| Crystal | Space group | Theory | Remark | top zone-centre optical mode [cm⁻¹] |
|---|---|---|---|---|
| SrGdCuTe2S | Cmcm, no. 63 | ML-r2SCAN | without LO-TO splitting | 259 |
| LiMgSiS | Cm, no. 8 | ML-r²SCAN+rVV10 | without LO-TO splitting | 489 |
| La2Hf2O7 | Cmc21, no. 36 | ML-r²SCANh | without LO-TO splitting | 784 |
| LiGaSiO4 | Pc, no. 7 | ML-r²SCAN+U | without LO-TO splitting | 1026 |
| Sr2Cd2SbAsO | I4mm | ML-r²SCAN+rVV10 | without LO-TO splitting | 335 |
| CaMg3Si2O8 | P2221, no. 17 | ML-r2SCAN | without LO-TO splitting | 1011 |
| PtSSnO6 | P42nm, no. 102 | ML-r2SCAN | without LO-TO splitting | 895 |
| Zn3ZrTi2N6 | F-43m, no. 216 | ML-r2SCAN | without LO-TO splitting | 762 |
| Nb5C6 | P63/mcm, no. 193 | ML-r2SCAN | without LO-TO splitting | 789 |
| SrGa2As2 | P2/m, no. 10 | ML-r2SCAN | without LO-TO splitting | 253 |
| SrPuN2 | C2/m | ML-r²SCANh | without LO-TO splitting | 520 |
| HfTiSn2O8 | I41md | ML-r2SCAN | without LO-TO splitting | 793 |